Rough figures, taken from calculations and perturbed at random

Within approximate HSE06, one Hf atom in place of a host Al atom next to the Hf_Al substitutional defect in α-Al2O3 is found to have a ε(+2/+1) referenced to the valence band edge of 5.23 eV.
Within approximate r2SCAN, Si-site Ga with an adjacent Si vacancy in the -1 charge state in SiC (4H, unpaired electrons: 2) is found to have an activation energy for migration (within the (0 0 1) plane) of 4.65 eV.
The F_O-Sc_Hf pair in polar orthorhombic HfO2 was studied in approximate HSE06, where its transition level for 0/-2 relative to the VBM equals 5.81 eV.